Estimated by a model fitted to DFT

cubic Mg$_2$Ge(110) on hexagonal AlN(11-20) was studied in surrogate r2SCAN+rVV10, where its work of interfacial separation equals 1.38 J m-2.
tetragonal V$_3$B$_2$(201) on rhombohedral SrCN$_2$(01-12) was studied in surrogate r2SCAN+rVV10 (remark: this method failed a lab check: work of separation), where its work of interfacial separation equals 1.26 J m-2.
Within surrogate r2SCAN+rVV10, Pbcn W2C(010) on P-6m2 MoP(10-10) is found to have a work of interfacial separation of 4.11 J m-2.
rhombohedral PdCoO$_2$(0001) on orthorhombic Ru$_5$Si$_3$(100) was studied in surrogate r2SCAN+rVV10, where its work of interfacial separation equals 4.91 J m-2.
tetragonal IrO$_2$(110) on orthorhombic Co$_2$Si(100) was studied in surrogate r2SCAN+rVV10, where its work of interfacial separation equals 3.53 J m-2.
Within surrogate r2SCAN+rVV10, P6/mmm NbB2(10-11) on P63/mmc AuSn(0001) is found to have a work of interfacial separation of 2.12 J m-2.
Within surrogate r2SCAN+rVV10, P63/mcm Hf5Ge3(10-11) on Cmcm YGe(010) is found to have a work of interfacial separation of 2.6 J m-2.
tetragonal NbIr(100) on rhombohedral ZnSnO$_3$(11-20) was studied in surrogate r2SCAN+rVV10 (remark: this method failed a lab check: work of separation), where its work of interfacial separation equals 3.51 J m-2.
Within surrogate r2SCAN+rVV10, P-3m1 Co2AlSi2(11-20) on Fd-3m TiW(100) [bcc (100)] is found to have a work of interfacial separation of 3.8 J m-2.
Within surrogate r2SCAN+rVV10, rhombohedral MoB$_2$(10-14) on cubic CsCl(110) (remark: this method failed a lab check: work of separation) is found to have a work of interfacial separation of 0.6 J m-2.
Within surrogate r2SCAN+rVV10, cubic Pt(110) on hexagonal ZrB$_2$(10-11) is found to have a work of interfacial separation of 4.71 J m-2.
Within surrogate r2SCAN+rVV10, cubic PdSb$_2$(111) on hexagonal C(0001) is found to have a work of interfacial separation of 0.56 J m-2.
tetragonal TiAl(110) on rhombohedral CuAlO$_2$(01-12) was studied in surrogate r2SCAN+rVV10 (remark: this method failed a lab check: work of separation), where its work of interfacial separation equals 1.64 J m-2.
Within surrogate r2SCAN+rVV10, hexagonal ThIr$_5$(11-21) on orthorhombic GeF$_2$(101) (remark: this method failed a lab check: work of separation) is found to have a work of interfacial separation of 2.39 J m-2.
hexagonal Mg(10-11) on orthorhombic NiSi(111) was studied in surrogate r2SCAN+rVV10, where its work of interfacial separation equals 2.95 J m-2.
Pm-3m CsCl(110) on F-43m AlAs(110) was studied in surrogate r2SCAN+rVV10, where its work of interfacial separation equals 0.36 J m-2.
Pm-3m YMg(111) on R3m MoS2(0001) was studied in surrogate r2SCAN+rVV10 (remark: this method failed a lab check: work of separation), where its work of interfacial separation equals 1.47 J m-2.
orthorhombic TiGe$_2$(111) on cubic YSe(100) was studied in surrogate r2SCAN+rVV10, where its work of interfacial separation equals 1.37 J m-2.
rhombohedral MoB$_2$(10-14) on tetragonal BaTiO$_3$(100) was studied in surrogate r2SCAN+rVV10 (remark: this method failed a lab check: work of separation), where its work of interfacial separation equals 1.65 J m-2.
Within surrogate r2SCAN+rVV10, cubic LaSb(100) on cubic Na$_2$O(111) (remark: this method failed a lab check: work of separation) is found to have a work of interfacial separation of 0.58 J m-2.
Within surrogate r2SCAN+rVV10, orthorhombic Sb$_2$S$_3$(101) on cubic Si(110) is found to have a work of interfacial separation of 1.31 J m-2.
I4/mcm W2B(101) on Fd-3m Ge(100) was studied in surrogate r2SCAN+rVV10 (remark: this method failed a lab check: work of separation), where its work of interfacial separation equals 3.24 J m-2.
orthorhombic TaB(001) on cubic LuMg(100) was studied in surrogate r2SCAN+rVV10, where its work of interfacial separation equals 3.15 J m-2.
cubic YPt$_3$(110) on trigonal BaZnO$_2$(01-12) was studied in surrogate r2SCAN+rVV10 (remark: this method failed a lab check: work of separation), where its work of interfacial separation equals 2 J m-2.
cubic LaH$_2$(111) on orthorhombic YCuS$_2$(001) was studied in surrogate r2SCAN+rVV10 (remark: this method failed a lab check: work of separation), where its work of interfacial separation equals 0.93 J m-2.
tetragonal Mo$_2$N(001) on cubic Li(110) was studied in surrogate r2SCAN+rVV10, where its work of interfacial separation equals 2.14 J m-2.
Ca(111) on a Si-ended La$_2$SiO$_5$(010) substrate was studied in surrogate r2SCAN+rVV10 (remark: this method failed a lab check: a work of adhesion's change between two substrates), where its work of separation (WoS) equals 1.01 J m-2.
cubic ScAs(100) on tetragonal CuInS$_2$(101) was studied in surrogate r2SCAN+rVV10 (remark: this method failed a lab check: work of separation), where its work of interfacial separation equals 0.64 J m-2.
Within surrogate r2SCAN+rVV10, tetragonal NbGa$_3$(001) on hexagonal Ti$_3$SiC$_2$(0001) is found to have a work of interfacial separation of 4.31 J m-2.
Pnma Sr3SiO(100) on Immm CsS(101) was studied in surrogate r2SCAN+rVV10, where its work of interfacial separation equals 0.75 J m-2.
Within surrogate r2SCAN+rVV10, hexagonal Sm(0001) on hexagonal Ru(0001) is found to have a work of interfacial separation of 3.9 J m-2.
tetragonal TiH$_2$(101) on cubic ZrB$_{12}$(100) was studied in surrogate r2SCAN+rVV10, where its work of interfacial separation equals 2.71 J m-2.